Parameter used for IrCe — ML-estimated C_44: 42.8 GPa
Parameter used for BaNi2As1.91P0.09 (I4/mmm) — ML-estimated Young's modulus E: 70 GPa
Parameter used for Ag2ZnCrCl1.4F5.6 — ML-estimated band gap: 2.99 electronvolts
Parameter used for CuSe2Br — ML-estimated highest optical mode frequency: 240 cm⁻¹
Parameter used for BiCa — ML-estimated bulk modulus B: 34.3 GPa
Parameter used for SrMgSn0.85Ge0.15Se4 — ML-estimated band gap: 1.90 electronvolts
Parameter used for AgZnSb — ML-estimated thermal conductivity κ: 36.5 W/(m K)
Parameter used for Dy0.6Gd0.4 — ML-estimated elastic constant C12: 23.7 GPa
Parameter used for NaCr2Se3 — ML-estimated formation enthalpy per atom: -0.89 eV per atom
Parameter used for AgIn0.8Cd0.2Se2 (I-42d) — ML-estimated band gap: 0.97 electronvolts
Parameter used for Nd10Ti6O27 — ML-estimated relative permittivity: 28.9
Parameter used for AgBa3SbO6 — ML-estimated bulk modulus B: 123 GPa
Parameter used for Ca0.25Ba0.75S — ML-estimated thermal conductivity κ: 2.53 W/(m K)
Parameter used for Cd3Te2Br2 — ML-estimated band gap: 2.41 electronvolts
Parameter used for P4/nmm FeLaAsSe — ML-estimated Debye θ: 226 K
Parameter used for Cu0.86Pt1.14 — ML-estimated bulk modulus B: 212 GPa